Task: estimate the ML-r²SCAN, against HSE06's band edges result for the Mn_In defect in In₂O₃ (Ia-3, no. 206).
Answer: defect's deepest level, from the nearer band edge 1.1 eV